Values estimated by a neural network for real and hypothetical materials (not first-principles results):

ML-DFT (r2SCAN) run on In3NiAg4Te8 [P-4] finished: lowest energy among non-FM spin configurations, referenced to FM = -5 meV per magnetic atom
ML-DFT (r2SCAN) run on InPd2Ba [Pmmn] finished: imaginary part of the relative permittivity at 633 nm = 10.6
ML-r2SCAN shifted to the HSE06 gap run on PdLiNa2F6 [P2_1/c] finished: estimated absorption onset relative to the band gap = 0.075 eV
ML-r2SCAN+U and HSE06 run on Hf9PO20 [P1] finished: maximum piezoelectric energy-harvesting figure of merit (FOM) = 9.32 GPa